Machine-learning estimates, not calculations

When a substitutional N impurity at the O site complexed with Cl at an interstitial site in alpha-Al₂O₃ (R3̄c) is calculated with surrogate HSE06 (remark: shallow levels aren't counted), the charge-state transition level (2−/−) referenced to the VBM is 5.16 eV.
When Pt on C's site next to interstitial Be in C (Fd-3m) is calculated with ML-predicted HSE06 (remark: shallow levels aren't counted), the charge-state transition level (0/+) referenced to the VBM is 1.63 eV.
We ran ML-HSE06 on a substitutional C impurity at the Hf site complexed with a substitutional F impurity at the O site in ordered Hf₀.₅Zr₀.₅O₂ (Pc) (atomically ordered alloy) (remark: shallow levels aren't counted) and found that its charge-state transition level (3−/−) referenced to the VBM is 4.74 eV.
When a substitutional Ca impurity at the Zr site complexed with Na at an interstitial site in monoclinic ZrO₂ is calculated with ML-HSE06 (remark: shallow levels aren't counted), the charge-state transition level (−/+) referenced to the VBM is 1.08 eV.